ML-DFT (r2SCAN) gives InRhTh [#189] an interband ε2 (5 eV) of 10.
ML-DFT (r2SCAN) gives ZnAu2Si [Cmcm] an interband ε2 (5 eV) of 5.4.
ML-DFT (r2SCAN) predicts that SrRh2H8 [Cmmm] has an interband ε2 (5 eV) of 4.4.
ML-DFT (r2SCAN) gives Ag2Zn15Y2 [#166] an interband ε2 (5 eV) of 5.2.
ML-r²SCAN+rVV10 predicts that CaK8Te6 [#121] has an interband ε2 (5 eV) of 3.1.
ML-DFT (r2SCAN) predicts that La4Sc8Al9Sn3 [P-3m1] has an interband ε2 (5 eV) of 9.
ML-DFT (r2SCAN) predicts that YNbBi4 [Pmmm] has an interband ε2 (5 eV) of 9.
ML-DFT (r2SCAN) predicts that Mg15Zr4Ga5CuNi6 [R3m] has an interband ε2 (5 eV) of 6.1.
ML-DFT (r2SCAN) gives Nb5Ga3 [I4/mcm] an interband ε2 (5 eV) of 10.
ML-r²SCAN+rVV10 predicts that Tl3Pb4S [#89] has an interband ε2 (5 eV) of 4.5.
ML-DFT (r2SCAN) predicts that ScCr4S7 [#8] has an interband ε2 (5 eV) of 9.
ML-DFT (r2SCAN) gives BaZrHf2 [#123] an interband ε2 (5 eV) of 5.8.
ML-r²SCAN+rVV10 predicts that BiInSr2P [#11] has an interband ε2 (5 eV) of 7.0.
ML-DFT (r2SCAN) gives ZnAg3La2 [#69] an interband ε2 (5 eV) of 5.5.
ML-DFT (r2SCAN) gives ZnRu5Ti4 [#123] an interband ε2 (5 eV) of 12.
ML-DFT (r2SCAN) gives Pd2BaGeSb [#129] an interband ε2 (5 eV) of 7.1.
ML-DFT (r2SCAN) gives ZnNiHf4 [#123] an interband ε2 (5 eV) of 9.
ML-DFT (r2SCAN) gives Sc2CdO2 [#139] an interband ε2 (5 eV) of 4.4.
ML-DFT (r2SCAN) predicts that Ag2Pd9V [#123] has an interband ε2 (5 eV) of 5.1.
ML-DFT (r2SCAN) predicts that PdNiLa2N [#123] has an interband ε2 (5 eV) of 7.1.
ML-DFT (r2SCAN) predicts that Be3W2Ge2 [#160] has an interband ε2 (5 eV) of 14.
ML-DFT (r2SCAN) predicts that La6MgSb3As [#187] has an interband ε2 (5 eV) of 9.
ML-DFT (r2SCAN) predicts that PdMg3Na2Sb4 [#115] has an interband ε2 (5 eV) of 8.0.
ML-DFT (r2SCAN) gives Ba3Ca5PtAu5 [P4/mmm] an interband ε2 (5 eV) of 5.3.
ML-DFT (r2SCAN) predicts that Y5Ge3 [P63/mcm] has an interband ε2 (5 eV) of 9.
ML-DFT (r2SCAN) predicts that FePt2Si [#65] has an interband ε2 (5 eV) of 8.3.
ML-r²SCAN+rVV10 gives BaFZnPt [#160] an interband ε2 (5 eV) of 3.2.
ML-DFT (r2SCAN) gives Pd2Co5AlNb2Sc3 [#71] an interband ε2 (5 eV) of 9.
ML-DFT (r2SCAN) gives Al3IrMg2 [#166] an interband ε2 (5 eV) of 7.5.
ML-DFT (r2SCAN) gives LuScZnCr2Ga4 [P-31c] an interband ε2 (5 eV) of 10.
ML-DFT (r2SCAN) predicts that Ni5Yb3As3P [#8] has an interband ε2 (5 eV) of 7.3.
ML-DFT (r2SCAN) predicts that RuRh4Hf2Cd [#166] has an interband ε2 (5 eV) of 12.